ML-r²SCAN+U predicts that MgZnCu$_{2}$Bi$_{4}$O$_{10}$ (C2/c, monoclinic) has a bulk modulus of 73 GPa.